Estimated by a model fitted to DFT

monoclinic HfO2 (space group P21/c), B on Hf's site next to interstitial Cr
functional: ML-HSE
complex binding energy (B_Hf′ + Cr_i••• -> (B_Hf–Cr_i)••, energy released on pairing): 2.59 eV